Estimates, from a fitted model

# ML-estimated shear modulus [GPa]; ML-estimated mean atomic volume [Å³]
In3Cu3Ag2Hg3Se10: 17.6 25.3
Cs4Ba3BeF12: 13.8 21.1
Zr6AlSiC4: 118 15.22
Ca2ZnO3 (Cm): 58 13.13
CoFeAu: 52 13.58
TiCCl2O3: 13.2 18.14
Y2ZnO4 (Fd-3m): 64 13.89
CdGeP1.92As0.08: 36.9 22.3
Sc0.75Y0.25C0.94: 83 13.69
Sr7ZnO8: 53 16.18
Na0.968Ca0.032Al0.96Ba0.04Si2O6: 83 10.20
Ca0.92Ni4Sb4.4Sn7.6: 41.1 22.2
Mn1.215Cu1.215Fe0.47Ca0.12Al1.98Si3O12: 85 10.08
La0.96Eu0.04CoO2.992: 73 11.14
Ce2RuSi3 (P6/mmm): 55 20.5
Ho1.96Gd0.04O3: 67 14.89
Hf3Si0.16Ge0.84C2: 124 14.47
In0.9Se0.1: 10.9 26.5
Fe2.925Ca0.081Mg0.069Al1.9Si3O11.97Pt0.03: 94 9.58
Mg1.85Te0.15Sn (Fm-3m): 25.5 25.8
S2AlC (P63/mmc): 35.3 16.35
H3P: 3.95 13.85
K2Rh6Sb6O19: 34.6 14.09
Ta4GaC3: 139 12.55